Machine-learning estimates for real and hypothetical materials (not first-principles results)

ML-r2SCAN+rVV10 run on C13H8Cl4N2 in P-1 finished: E_form = -0.03 eV per atom
ML-r²SCAN run on cubic RhIrCuSn in No. 216 finished: E_form = -0.20 eV per atom